A fitted model's guesses for known or invented materials (not first-principles results):

With ML-PBE0, we obtain for La₅NdAl₆O₁₈ [#150] an electronic dielectric constant of 4.0.
Calculations on the (101) surface of C13H16ClNOS [P-1] with an ML model of the study of adsorption in HSE06+D4 (starting from r2SCAN+rVV10's structures) yield an adsorption energy E$_{ads}$ of CO calculated using HSE06 with the D4 dispersion correction of -0.2 eV.
With ML-r²SCAN, we obtain for amorphous Hf$_{0.54}$Sr$_{0.23}$La$_{0.19}$Si$_{0.04}$O$_x$ (remark: a learned potential made the glass) a DC dielectric constant of 18.
Calculations on I-42d CdSiAs2(110) on Fd-3m YNi2(110) with ML-r2SCAN+rVV10 (remark: this method failed a lab check) yield an interfacial work of separation of 2.7 J/m^2.
Calculations on Am5Hf3Ga2CoTe8 [R3m] with ML-r²SCAN yield a plasma energy ħω_p (r2SCAN) of 1.1 eV.
Calculations on an Au (111)/MoN (10$\bar{1}$1) stack with ML-r2SCAN+rVV10 (remark: this method failed a lab check) yield an interfacial work of separation of 2.4 J/m^2.
Calculations on LuY$_6$SbSe$_7$ [R3] with ML-r²SCAN yield a bulk elastic modulus of 71 GPa.
With ML-r2SCAN+rVV10, we obtain for Li$_2$(NH$_3$)$_3$InC$_3$N$_3$ [Cmc2$_1$] a m$_e$* of 1.0 m0.
Calculations on an iron substitutional on magnesium (Fe$_{Mg}$) in MgGeN$_2$ (magnesium germanium nitride) [Pna2$_1$] (defect formation energy minimized over growth conditions) with ML-r2SCAN with HSE06 band edges (remark: further charges may be stable) yield a formation energy for E$_F$ in the middle of the band gap of 1.2 eV.
Calculations on C$_4$H$_6$NaN$_3$O$_5$ [Pnma] with ML-r2SCAN+rVV10 yield a hole effective mass of 10 m0.
Calculations on lanthanum bismuth indium telluride (La$_8$Bi$_3$InTe$_4$) [R$\bar{3}$m] with ML-r2SCAN+rVV10 yield a formation energy of -1.5 eV/atom.
Calculations on Fd-3m Bi2Ir2O7(111) on Pnma SrZrO3(001) with ML-r2SCAN+rVV10 with HSE06 band edges (remark: this method failed a lab check) yield an n-type Schottky barrier of 2.3 eV.
Calculations on the Sr-Pd-Bi compound Sr$_3$Pd$_2$Bi$_3$ [Cmcm] with ML-r²SCAN yield a predicted band-gap energy of 0.0 eV.
With ML-GGA-PBEsol, we obtain for yttrium zinc selenide (Y$_6$ZnSe$_5$) [C2/m] a ρ(300 K) of 30 μΩ cm.
Calculations on Ga at infinite dilution in Ni (nickel) with ML-r²SCAN yield a heat of solution ΔH$_{sol}$ from the pure element of -1.0 eV.
With ML-r2SCAN+rVV10, we obtain for amorphous Ga$_{0.56}$Si$_{0.29}$W$_{0.15}$O$_x$ (remark: a learned potential made the glass) a tensile modulus of 61 GPa.